Surrogate-model predictions

Task: estimate the ML-predicted HSE06 result for C at a site normally held by N in the first coordination shell of La occupying one Ga site in wurtzite GaN (P63mc).
Answer: pair binding energy (C_N(0) + La_Ga(+1) → C_N–La_Ga(+1)) 0.8 eV